single-layer ZrSe2/Cu(100) interface by ML-r²SCAN+rVV10 with HSE06 band edges (remark: this method failed a lab check) → Schottky barrier height for electrons 0.25 eV
single-layer GeS/Cu(111) interface by ML-r²SCAN+rVV10 with HSE06 band edges (remark: this method failed a lab check) → Schottky barrier height for electrons 0.99 eV